At the ML-r²SCAN level, TaZn2 (Immm) shows a modulus of rigidity of 92 GPa.
According to ML-r2SCAN+rVV10, ZrIr2GaBi2 (I-42d, #122) has a modulus of rigidity of 39.8 GPa.
At the ML-r2SCAN+U level, Sr2CrO4 (I4/mmm) shows a modulus of rigidity of 79 GPa.
At the ML-r²SCAN level, Y2Ho7Ga10Pt43 (R-3m, #166) shows a modulus of rigidity of 68 GPa.
At the ML-r²SCAN level, V5Ru6Pd (Immm, #71) shows a modulus of rigidity of 102 GPa.
At the ML-r²SCAN level, Cr5Rh6Sb (C2/m) shows a modulus of rigidity of 98 GPa.
According to ML-r²SCAN, K2Ge2O5 (P-1, #2) has a modulus of rigidity of 17.8 GPa.
According to ML-r²SCAN, ZnPtSi2 (Cmcm, #63) has a modulus of rigidity of 47.5 GPa.
At the ML-r²SCAN level, Ga2SiO3 (P21, #4) shows a modulus of rigidity of 23.4 GPa.
According to ML-r²SCAN, Co2NiAs4P8Ir3 (P1) has a modulus of rigidity of 111 GPa.
At the ML-r²SCAN level, SrAg2SiSe4 (I222, #23) shows a modulus of rigidity of 16.0 GPa.
At the ML-r²SCAN level, Sc12TiHg2Mo3Ru15 (P3, #143) shows a modulus of rigidity of 74 GPa.